Neither calculated nor measured, every value below is a machine-learned model's estimate of what the named method would find. Some random noise has been added.

Result for the Zr_i defect at the interface that Si(110) forms with Ta (remark: an idealized interface), ML-estimated r2SCAN level, interface segregation energy (lowest-energy interface site minus semiconductor bulk site): -2.6 eV.
Modelling the C-on-Si substitution adjacent to the Cu_Ge substitutional defect in SiGe (F-43m) with ML-estimated HSE06, one finds that the pair binding energy (neutral charge states, negative if unbound) is -0.1 eV.
The entry for Cu(001)/TiO2-ended cubic perovskite-type BaTiO3(001) with 8.8e14 O atoms per square centimetre between film and substrate (remark: this method failed a lab check: a work of adhesion's change between two substrates) records the ML-estimated r2SCAN+rVV10 interfacial work of separation (both surfaces relaxed, impurity retained by the one that binds it more strongly) as 1.0 J/m².
Within the ML-estimated r2SCAN+rVV10 approximation, the work of separation after relaxation for the Ir(111)/ZnO(10-10) (wurtzite structure) stack with 1/2 ML of N between the layers (remark: this method failed a lab check: a work of adhesion's change between two substrates) takes the value 0.9 J/m².
If you need the defect-pair binding energy (all species neutral, positive for attraction) for the first-neighbour pair formed by an extra vanadium atom between lattice sites and one Na atom in place of a host Si atom in SiGe, ML-estimated HSE06 gives about 2.35 eV.
ML-estimated r2SCAN+rVV10 impurity-modified work of separation for the Mo(110)/β-gallia-type Ga2O3(100) junction incorporating 7.1 atoms of Cl per square nanometre (remark: this method failed a lab check: a work of adhesion's change between two substrates): about 0.4 J/m2.
[ML-estimated HSE06] The defect-defect binding energy for a complex of the V_Zn defect and Na at an interstitial site at nearest-neighbour separation in zinc-blende ZnS (remark: all defects neutral) is 4.7 eV.
With ML-estimated HSE06, the neutral-pair binding energy for a defect pair in SiGe with the Sc interstitial next to a single Be atom replacing Si is 1.8 eV.
Estimated segregation energy (negative when the best interface site is more stable than a site inside the semiconductor) for the C_i defect located at the Ge(111)/Zr3Si2 boundary (remark: an idealized interface) (ML-estimated r2SCAN): -3.3 eV.
Result for the Cu(111)/Sr-ended orthorhombic perovskite-type SrZrO3(101) boundary decorated with O at a coverage of 1/4 ML (remark: not checked against measurements), ML-estimated r2SCAN level, work of separation: 1.32 J/m2.
Based on ML-estimated r2SCAN, the segregation energy (negative when the best interface site is more stable than a site inside the semiconductor) for NiGa on Si(111) with a single B interstitial at the interface (remark: an idealized interface) is estimated at -3.3 eV.
The table lists the ML-estimated HSE06 binding energy (drop in energy from two distant neutral defects to one neutral pair) for O substituting for N next to the Zr interstitial in Si3N4 (P63/m) as 0.60 eV.
